A fitted model's guesses (not calculations):

Ti3Al (P63/mmc), (30-31) surface by ML-r2SCAN meta-GGA => workfunction 4.1 eV
(001)-oriented MgRh₃ surface (Pmmn) by ML-r²SCAN+rVV10 => workfunction 4.4 eV